| crystal | symmetry | case | theory | result |
|---|---|---|---|---|
| Cu2TlCsS3 | C2/m, no. 12 | calculated at 300 K | ML-r2SCAN | κ_lat without phonon-isotope scattering 0.67 W/(m·K) |
| Ge2Si | P4_32_12, no. 96 | calculated at 300 K | ML-r2SCAN | κ_lat without phonon-isotope scattering 30.6 W/(m·K) |
| OsLa2KO6 | P2_1/c, no. 14 | calculated at 300 K | ML-r2SCAN | κ_lat without phonon-isotope scattering 2.44 W/(m·K) |
| Sr2HfTe2Se2 | P21/m | at 300 K | ML-r²SCAN+rVV10 | κ_lat without phonon-isotope scattering 1.48 W/(m·K) |
| LiAl2PS2 | Cmc21 | - | ML-r2SCAN | isotope-pure κph at T = 300 K, averaged over directions (BTE, r2SCAN) 26.6 W/(m·K) |
| Np3Na5O12 | P-62m, no. 189 | calculated at 300 K | ML-r2SCAN | κ_lat without phonon-isotope scattering 2.12 W/(m·K) |
| Ga2MgGeN4 | I-42m, no. 121 | temperature: 300 | ML-r2SCAN | isotope-pure κph at T = 300 K, averaged over directions (BTE, r2SCAN) 103 W/(m·K) |
| InLiS2 | P-3m1, no. 164 | - | ML-r2SCAN | isotope-pure κph at T = 300 K, averaged over directions (BTE, r2SCAN) 2.86 W/(m·K) |
| NdHo3S6 | P21/m | at 300 K | ML-r2SCAN | κ_lat without phonon-isotope scattering 3.5 W/(m·K) |
| Bi6Tb3ICl2O12 | P-1, no. 2 | - | ML-r2SCAN | isotope-pure κph at T = 300 K, averaged over directions (BTE, r2SCAN) 2.13 W/(m·K) |
| Tl2Sn2S5 | C2/c | at 300 K | ML-r²SCAN+rVV10 | κ_lat without phonon-isotope scattering 0.71 W/(m·K) |
| SrGd2O4 | Cmcm | - | ML-r2SCAN | isotope-pure κph at T = 300 K, averaged over directions (BTE, r2SCAN) 5.8 W/(m·K) |
| ScY3S6 | Pnnm, no. 58 | calculated at 300 K | ML-r2SCAN | κ_lat without phonon-isotope scattering 2.27 W/(m·K) |
| SnAl2ZnSb4 | I-42m, no. 121 | temperature: 300 | ML-r²SCAN+rVV10 | isotope-pure κph at T = 300 K, averaged over directions (BTE, r2SCAN) 22.7 W/(m·K) |
| Mo2ZrO8 | C2/m, no. 12 | calculated at 300 K | ML-r²SCAN+rVV10 | κ_lat without phonon-isotope scattering 2.31 W/(m·K) |
| InBa4Sb3At2O10 | P-1, no. 2 | calculated at 300 K | ML-r2SCAN | κ_lat without phonon-isotope scattering 1.20 W/(m·K) |
| AgAsO3 | P-1 | at 300 K | ML-r2SCAN | κ_lat without phonon-isotope scattering 0.88 W/(m·K) |
| Ta2Ba3K2Se2O15 | P-3m1, no. 164 | temperature: 300 | ML-r2SCAN | isotope-pure κph at T = 300 K, averaged over directions (BTE, r2SCAN) 2.47 W/(m·K) |
| K2B2Se7 | C2/c, no. 15 | calculated at 300 K | ML-r2SCAN | κ_lat without phonon-isotope scattering 0.73 W/(m·K) |
| SnFeS2 | Pcc2, no. 27 | calculated at 300 K | ML-r2SCAN | κ_lat without phonon-isotope scattering 1.59 W/(m·K) |
| PdCoF6 | P-1, no. 2 | calculated at 300 K | ML-r²SCAN+U+rVV10 | κ_lat without phonon-isotope scattering 8.7 W/(m·K) |
| ScHf2Pt3SnGeBi | Imm2, no. 44 | temperature: 300 | ML-r2SCAN | isotope-pure κph at T = 300 K, averaged over directions (BTE, r2SCAN) 9.0 W/(m·K) |
| CeMn(PO4)2 | P-3m1 | at 300 K | ML-r²SCAN+rVV10 | κ_lat without phonon-isotope scattering 2.92 W/(m·K) |
| La5GaSe8 | I-4 | at 300 K | ML-r²SCAN+rVV10 | κ_lat without phonon-isotope scattering 0.85 W/(m·K) |
| Al4MgGeP6 | P-42_1m, no. 113 | temperature: 300 | ML-r2SCAN | isotope-pure κph at T = 300 K, averaged over directions (BTE, r2SCAN) 40 W/(m·K) |
| AlKCs2Sb2 | Ibam, no. 72 | calculated at 300 K | ML-r²SCAN+rVV10 | κ_lat without phonon-isotope scattering 0.95 W/(m·K) |
| Bi7O6F9 | Aem2 | temperature: 300 | ML-r2SCAN | isotope-pure κph at T = 300 K, averaged over directions (BTE, r2SCAN) 1.13 W/(m·K) |
| HgTlSrPSe3S4 | P-4, no. 81 | - | ML-r²SCAN+rVV10 | isotope-pure κph at T = 300 K, averaged over directions (BTE, r2SCAN) 0.322 W/(m·K) |
| RuK2F6 | P2_1/m, no. 11 | calculated at 300 K | ML-r2SCAN | κ_lat without phonon-isotope scattering 0.84 W/(m·K) |
| In2AgPS2 | I-4m2, no. 119 | - | ML-r²SCAN+rVV10 | isotope-pure κph at T = 300 K, averaged over directions (BTE, r2SCAN) 1.39 W/(m·K) |
| Np2Y13CeSr3N21 | C2/m, no. 12 | - | ML-r2SCAN | isotope-pure κph at T = 300 K, averaged over directions (BTE, r2SCAN) 7.2 W/(m·K) |
| HoAuSn | F-43m | - | ML-r²SCAN+rVV10 | isotope-pure κph at T = 300 K, averaged over directions (BTE, r2SCAN) 7.9 W/(m·K) |